# Values estimated by a neural network (not first-principles results)

ML-r2SCAN shifted to the HSE06 gap run on CuGaSeS (Cc) finished: E_onset (direct absorption, α = 1/μm) = 1.81 eV
ML-r2SCAN shifted to the HSE06 gap run on PdC (P63mc) finished: E_onset (direct absorption, α = 1/μm) = 1.59 eV
ML-r2SCAN shifted to the HSE06 gap run on Ba2PtSi2O7 (P-421m) finished: E_onset (direct absorption, α = 1/μm) = 4.18 eV
ML-r2SCAN+rVV10 shifted to the HSE06 gap run on K2NpO2Cl4 (C2/m) finished: E_onset (direct absorption, α = 1/μm) = 4.41 eV
ML-r2SCAN+U shifted to the HSE06 gap run on SrNi2F6 (P-31m) finished: E_onset (direct absorption, α = 1/μm) = 6.78 eV
ML-r2SCAN shifted to the HSE06 gap run on Ac2MgSc4Sn3S16 (P-1) finished: E_onset (direct absorption, α = 1/μm) = 2.81 eV
ML-r2SCAN+rVV10 shifted to the HSE06 gap run on KHgCeCl6 (Cc) finished: E_onset (direct absorption, α = 1/μm) = 4.45 eV
ML-r2SCAN shifted to the HSE06 gap run on Rb3AcP2O8 (P-3m1) finished: E_onset (direct absorption, α = 1/μm) = 7.14 eV
ML-r2SCAN shifted to the HSE06 gap+SOC run on C6H8Br4N4Pb (C2/c) finished: E_onset (direct absorption, α = 1/μm) = 2.52 eV
ML-r2SCAN+U shifted to the HSE06 gap run on Y2FeSbO7 (Imma) finished: E_onset (direct absorption, α = 1/μm) = 3.85 eV
ML-r2SCAN shifted to the HSE06 gap run on Na2Y2O(TlO3)2 (P21/c) finished: E_onset (direct absorption, α = 1/μm) = 2.78 eV
ML-r2SCAN shifted to the HSE06 gap run on K3Ca2F7 (I4/mmm) finished: E_onset (direct absorption, α = 1/μm) = 8.49 eV
ML-r2SCAN shifted to the HSE06 gap run on RuTa3(PO4)6 (R3) finished: E_onset (direct absorption, α = 1/μm) = 2.48 eV
ML-r2SCAN+U shifted to the HSE06 gap run on Sr6AlCr(BO3)6 (R-3) finished: E_onset (direct absorption, α = 1/μm) = 6.03 eV
ML-r2SCAN+rVV10 shifted to the HSE06 gap run on C14H4N2O8Ba2 (C2/c) finished: E_onset (direct absorption, α = 1/μm) = 4.13 eV
ML-r2SCAN shifted to the HSE06 gap run on Y6Sc9P5S35 (Cmmm) finished: E_onset (direct absorption, α = 1/μm) = 2.87 eV